Estimates, from a fitted model

Columns: ML-estimated incompressibility [GPa]; ML-estimated mean atomic volume [Å³ per atom]; ML-estimated enthalpy of formation [eV/at.]
LuNb10W8Au12: 211 17.07 -0.14
BaZnFeCl7: 26.4 25.3 -1.74
SrNbF7: 44.6 13.56 -3.61
Cs0.1Rb0.9N3: 17.9 19.12 -0.01
Cd2Mo3N: 182 15.13 -0.06
MgCdGe2N4: 163 12.43 -0.45
H30Mo2Se21: 10.4 17.25 -0.15
BaP: 37.3 33.2 -1.18